# ML estimates for materials that may not exist (not simulated directly)

[ML-DFT (r2SCAN)] Ga4Al2Bi (C2/m): single-crystal elastic constant C66 = 11.2 GPa
[ML-r²SCAN+rVV10] Tb3In2Bi6 (Cmmm, No. 65): single-crystal elastic constant C66 = 28.6 GPa
[ML-DFT (r2SCAN)] Ba2CaPt4Ge3 (P-4m2, No. 115): single-crystal elastic constant C66 = 13.7 GPa
[ML-DFT (r2SCAN)] YPd4Pt2 (I4/mmm): single-crystal elastic constant C66 = 70.1 GPa
[ML-r²SCAN+rVV10 and r²SCAN] Sr2ScAlS5 (Cmc2_1, No. 36): single-crystal elastic constant C66 = 34.8 GPa
[ML-DFT (r2SCAN)] Sc2Mg2Al (P4/mbm, No. 127): single-crystal elastic constant C66 = 44.4 GPa
[ML-DFT (r2SCAN)] Ir2Ni2Cu2CoGa (P-4m2, No. 115): single-crystal elastic constant C66 = 58.4 GPa
[ML-DFT (r2SCAN)] HfZr3Re15Mo5Ir16 (P4/mmm, No. 123): single-crystal elastic constant C66 = 164.3 GPa
[ML-DFT (r2SCAN)] KHgPO4 (Pnma, No. 62): single-crystal elastic constant C66 = 19.9 GPa
[ML-DFT (r2SCAN)] MgZr2Ag (P4mm, No. 99): single-crystal elastic constant C66 = 27.0 GPa
[ML-DFT (r2SCAN)] Sc4HfRh5 (P4/mmm, No. 123): single-crystal elastic constant C66 = 57.2 GPa
[ML-DFT (r2SCAN)] YSc4 (I4/mmm, No. 139): single-crystal elastic constant C66 = 20.3 GPa
[ML-DFT (r2SCAN)] MnCo4InAl2 (Cmmm, No. 65): single-crystal elastic constant C66 = 68.0 GPa
[ML-DFT (r2SCAN)] YSc5Si3Ge3 (C2, No. 5): single-crystal elastic constant C66 = 66.4 GPa
[ML-DFT (r2SCAN)] Y12MgCo5 (Immm, No. 71): single-crystal elastic constant C66 = 28.4 GPa
[ML-r²SCAN+U] olivine-type CaMnGeO4: single-crystal elastic constant C66 = 40.9 GPa